Crystal  Space group  Theory  Result
GeS12Se2Sn5Sr2  #2  ML-r2SCAN+rVV10  m_h* 1.62 m₀
calcium scandium oxide  #63  ML-DFT (r2SCAN)  m_h* 2.39 m₀
Mo5O12  #230  ML-r2SCAN+U  m_h* 4.5 m₀
Ag3Sc2Te6Y  #12  ML-r2SCAN+rVV10  m_h* 0.283 m₀
ScAuI6  P-1  ML-r2SCAN+rVV10  m_h* 1.35 m₀
GeSn3Te4  #6  ML-r2SCAN+rVV10, without spin-orbit coupling, averaged at 300 K  ⟨m_h*⟩ 0.181 m₀
InGa2MoO6  C2/c  ML-r2SCAN+U  m_h* 7.4 m₀
Au3CsF18K2Pb3  #63  ML-DFT (r2SCAN)  m_h* 5.1 m₀
Ca19Fe4N25P3Ta2  #182  ML-DFT (r2SCAN)  m_h* 4.3 m₀
HfO18Si3V6  #5  ML-r2SCAN+U  m_h* 12.6 m₀
NOSe2Y3  #12  ML-DFT (r2SCAN)  m_h* 1.29 m₀
C17K16OS  #2  ML-r2SCAN+rVV10  m_h* 8.0 m₀
Li4O4Th  #156  ML-DFT (r2SCAN)  m_h* 2.57 m₀
Sr2ZnTeO6  Fm-3m  ML-DFT (r2SCAN)  m_h* 1.47 m₀
CeCsFS2  #11  ML-r2SCAN+rVV10  m_h* 4.3 m₀
GaGd2O6Y  #38  ML-DFT (r2SCAN)  m_h* 2.06 m₀